Na/β-Ga2O3(010) interface | ML-DFT (r2SCAN) | interface energy -0.42 J/m²
MoNi3 on BeTe(001) | ML-DFT (r2SCAN) | interface energy 1.34 J/m²
PtTe2/N-terminated diamond(100) interface | ML-DFT (r2SCAN) | interface energy 3.59 J/m²
HfRu/AlGaN2(000-1) interface | ML-DFT (r2SCAN) | interface energy 1.53 J/m²
RhPb/InAlP2(001) interface | ML-DFT (r2SCAN) | interface energy 0.42 J/m²
Ni3Si/H-terminated diamond(100) interface | ML-DFT (r2SCAN) | interface energy 2.18 J/m²
LaRu2/In2AsP(001) interface | ML-DFT (r2SCAN) | interface energy -1.63 J/m²
W5Si3/3C-SiC(100) interface | ML-DFT (r2SCAN) | interface energy 2.18 J/m²
LaPb3 on CdZnTe2(001) | ML-DFT (r2SCAN) | interface energy -0.46 J/m²
LaCu2/InAs(110) interface | ML-DFT (r2SCAN) | interface energy -1.24 J/m²
LaGe/AlSb(110) interface | ML-DFT (r2SCAN) | interface energy -0.11 J/m²
ScSn2/AlN(10-10) interface | ML-DFT (r2SCAN) | interface energy 1.27 J/m²
PdSn3/GaP(100) interface | ML-DFT (r2SCAN) | interface energy 0.76 J/m²
BaSi/AlGaAs2(001) interface | ML-DFT (r2SCAN) | interface energy -0.60 J/m²
CoAl on Ga2AsP(001) | ML-DFT (r2SCAN) | interface energy 1.37 J/m²
TaMoN/ZnO(0001) interface | ML-DFT (r2SCAN) | interface energy -2.75 J/m²
NbGa3/AlP(110) interface | ML-DFT (r2SCAN) | interface energy 1.28 J/m²
Mg3La/ZnSe(001) interface | ML-DFT (r2SCAN) | interface energy -1.71 J/m²
PtSi/AlN(0001) interface | ML-DFT (r2SCAN) | interface energy 1.57 J/m²
Ti3Cu4 on Ge(001) | ML-DFT (r2SCAN) | interface energy -0.31 J/m²
TiIr on β-Ga2O3(010) | ML-DFT (r2SCAN) | interface energy -1.14 J/m²
HfB2/InAs(100) interface | ML-DFT (r2SCAN) | interface energy 1.81 J/m²
MgY/ZnSe(110) interface | ML-DFT (r2SCAN) | interface energy -2.33 J/m²
Ti3Ir/AlAs(001) interface | ML-DFT (r2SCAN) | interface energy 0.38 J/m²